ML estimates for possibly hypothetical materials (not simulated directly):

| Crystal | Theory | Contact potential [eV] |
|---|---|---|
| titanium trialuminide (001) (I4/mmm)/PtIn2(111) (Fm-3m) | ML-r2SCAN+rVV10 | 0.04 |
| ditantalum nitride (10-10) (P-31m)/neodymium monosulfide (100) (Fm-3m) | ML-r2SCAN+rVV10 | 1.98 |
| Sb2Te(0001) (P-3m1)/titanium(III) oxide (0001) (R-3c) | ML-r2SCAN+rVV10 | 0.90 |
| Fm-3m Ca(111) on Pnma TiSi(210), fit 3 | ML-r2SCAN+rVV10 | -1.30 |
| titanium trialuminide (001) (I4/mmm)/tantalum nitride (10-10) (P-62m) | ML-r2SCAN+rVV10 | 0.17 |
| Cmcm CrB(021) on Fm-3m HfN(100) | ML-r2SCAN+rVV10 | 2.92 |
| Fm-3m PaN(111) on Fd-3m HfMo2(111) | ML-r2SCAN+rVV10 | -1.24 |
| copper(II) sulfide (0001) (P63/mmc)/Pt3Ge2(100) (Pnma), coincidence cell 2 | ML-r2SCAN+rVV10 | -1.35 |
| BaNb4O6(001) (P4/mmm)/CuAu3(100) (Pm-3m) | ML-r2SCAN+rVV10 | -2.24 |
| scandium monogermanide (010) (Cmcm)/platinum monogermanide (011) (Pnma) | ML-r2SCAN+rVV10 | -2.06 |
| Nb3Se4(10-10) (P63/m)/ruthenium(0001) (P63/mmc) | ML-r2SCAN+rVV10 | -1.50 |
| Pm-3m ScAl3(110) on R-3m Bi(01-12) | ML-r2SCAN+rVV10 | -0.35 |
| LiPd(10-10) (P-6m2)/FeAl6(111) (Cmcm) | ML-r2SCAN+rVV10 | 0.27 |
| I4/m Nb4N5(001) on Fm-3m Yb(111) | ML-r2SCAN+rVV10 | 0.38 |
| FeAl6(001) (Cmcm)/ZrRu(111) (Pm-3m) | ML-r2SCAN+rVV10 | 0.34 |
| YIr2(111) (Fd-3m)/tungsten carbide (11-20) (P-6m2) | ML-r2SCAN+rVV10 | -1.27 |
| P-3m1 PtTe2(0001) on Fm-3m Pt(111), fit 3 | ML-r2SCAN+rVV10 | -1.35 |
| HoTl(100) (Pm-3m)/ruthenium dioxide (110) (P42/mnm) | ML-r2SCAN+rVV10 | -2.13 |
| zirconium disilicide (021) (Cmcm)/copper(111) (Fm-3m), coincidence cell 3 | ML-r2SCAN+rVV10 | -0.01 |
| zirconium tritelluride (001) (P21/m)/TmIn3(100) (Pm-3m) | ML-r2SCAN+rVV10 | 1.33 |
| Im-3m Li(110) on P63/mmc Ru(0001) | ML-r2SCAN+rVV10 | -1.90 |
| YAg(110) (Pm-3m)/tantalum(110) (Im-3m) | ML-r2SCAN+rVV10 | -1.49 |
| P6/mmm YCo5(10-10) on P-6m2 TaN(11-20) | ML-r2SCAN+rVV10 | -0.29 |
| iridium(110) (Fm-3m)/neodymium antimonide (100) (Fm-3m) | ML-r2SCAN+rVV10 | 1.10 |